Compound; Theory; Remark; Interface separation energy [J m-2]
Al3Sc(111) on baddeleyite-structured HfO2(111); ML-r2SCAN+rVV10; this method failed a lab check; 1.15
Pd(111) on N-ended Ta2N(−12−11) (ε-Fe2N structure); ML-r2SCAN+rVV10; this method failed a lab check; 3.90